Estimates, from a fitted model

# ML-estimated highest Γ-point phonon frequency [cm⁻¹]; ML-estimated average atomic volume [Å^3]; ML-estimated formation enthalpy [eV/atom]; ML-estimated Young's modulus [GPa]
double perovskite Eu<sub>2</sub>MnNiO<sub>6</sub> 631 11.1 -2.61 190
K<sub>2</sub>NaGa<sub>0.99</sub>B<sub>0.01</sub>F<sub>6</sub> 580 13.9 -3.13 65
Na3 Se4 Ta1 285 26 -1.13 20
As1 Ga1 Mg2 O6 876 10.8 -2.41 180
As1 O1 Sb1 Sr4 319 29 -1.75 75
Bi2 Fe4 Li5 O15 Re1 803 11.5 -1.83 110
Rb0.98K0.02BrF6 563 16.3 -1.48 21
Br6 K2 S1 315 31 -0.91 20
rubidium trichlorostannate (RbSnCl<sub>3</sub>) (Cmcm, no. 63) 204 32 -1.60 21
Ti4Ni2S11 389 17.5 -1.16 80
Cl6 Mo1 (Pnma, no. 62) 463 26 -0.88 17